Calculated results with some random noise added

| Crystal | Symmetry | Case | Functional | Ε(0/-1) referenced to the valence band edge [eV] |
|---|---|---|---|---|
| MgO | Fm-3m | nearest-neighbour pair of Sc at a site normally held by Mg and a vacant Mg site | approximate HSE06 | 0.84 |